Surrogate-model predictions

{"formula": "Hf0.5Zr0.5O2 in hafnia's polar orthorhombic form, with Hf and Zr in alternate (001) planes", "case": "C replacing an O atom paired with Re on the Hf site", "xc": "ML-HSE06", "remark": "shallow levels aren't counted", "energy of the -4/-5 transition above the valence band top [eV]": 5.42}
{"formula": "monoclinic HfO2", "sg": "P21/c", "case": "extra O atom between lattice sites in the first coordination shell of interstitial Na", "xc": "estimated HSE06", "remark": "shallow levels aren't counted", "+1/-1 charge-state transition energy above the VBM [eV]": 2.14}
{"formula": "quartz-type GeO2", "case": "Sr in place of one Ge atom beside Si replacing an O atom", "xc": "ML-predicted HSE06", "remark": "shallow levels aren't counted", "energy of the 0/-1 transition above the valence band top [eV]": 3.92}
{"formula": "monoclinic ZrO2", "sg": "P21/c", "case": "Ca_Zr-Cd_Zr complex", "xc": "ML-estimated HSE06", "remark": "shallow levels aren't counted", "+1/0 level relative to the VBM [eV]": 0.43}
{"formula": "rutile SnO2", "sg": "P42/mnm", "case": "nearest-neighbour pair of a single Ni interstitial and C at a site normally held by Sn", "xc": "ML-HSE06", "remark": "shallow levels aren't counted", "transition level for +1/0 relative to the VBM [eV]": 2.31}
{"formula": "zinc-blende ZnS", "case": "interstitial Fe atom adjacent to B at a site normally held by Zn", "xc": "ML-predicted HSE06", "remark": "shallow levels aren't counted", "transition level above valence band (+3/+2) [eV]": 0.54}
{"formula": "cubic BAs", "sg": "F-43m", "case": "nearest-neighbor pair of a C_i interstitial and substitutional Zn on the B sublattice", "xc": "ML-estimated HSE06", "remark": "shallow levels aren't counted", "ε(+1/-1) above the valence band maximum [eV]": 0.76}
{"formula": "alpha-Al₂O₃", "sg": "No. 167", "case": "complex formed by vanadium at an interstitial site and substitutional Mg on the Al site", "xc": "ML-hybrid DFT (HSE06)", "remark": "shallow levels aren't counted", "transition level ε(-/2-) measured from the VBM [eV]": 7.83}
{"formula": "zinc-blende GaAs", "case": "complex of Ge substituting for Ga and a single Ta atom replacing Ga at nearest-neighbour separation", "xc": "ML-estimated HSE06", "remark": "shallow levels aren't counted", "position of the +3/+2 level above the VBM [eV]": 0.32}
{"formula": "cubic BN", "case": "complex of chlorine at a nitrogen site and oxygen in place of one nitrogen atom", "xc": "ML-estimated HSE06", "remark": "shallow levels aren't counted", "ε(0/-1) above the valence band maximum [eV]": 5.51}
{"formula": "wurtzite ZnO", "case": "N on O's site next to Sr on Zn's site", "xc": "ML-predicted HSE06", "remark": "shallow levels aren't counted", "location of ε(+3/0) above the valence band edge [eV]": 0.56}
{"formula": "sinoite (Si2N2O)", "case": "Sc at a site normally held by Si directly beside Mg at a site normally held by Si", "xc": "surrogate HSE06", "remark": "shallow levels aren't counted", "transition level above valence band (0/-1) [eV]": 1.38}
{"formula": "zinc-blende GaP", "sg": "F-43m", "case": "nearest-neighbour pair of the Cu_i defect and In substituting for Ga", "xc": "estimated HSE06", "remark": "shallow levels aren't counted", "thermodynamic +1/-1 level above the valence band [eV]": 1.93}
{"formula": "cubic Y2O3", "sg": "Ia-3", "case": "one Mg atom in place of a host Y atom and substitutional Al on the Y site side by side", "xc": "ML-predicted HSE06", "remark": "shallow levels aren't counted", "E(-1/-2) − E_VBM [eV]": 5.56}
{"formula": "3C-SiC", "case": "complex of antimony in place of one carbon atom and a chromium atom at an interstitial site", "xc": "ML-predicted HSE06", "remark": "shallow levels aren't counted", "transition level for +3/+2 relative to the VBM [eV]": 0.59}
{"formula": "diamond (C)", "case": "S on C's site next to interstitial Na", "xc": "surrogate HSE06", "remark": "shallow levels aren't counted", "+1/0 level relative to the VBM [eV]": 3.59}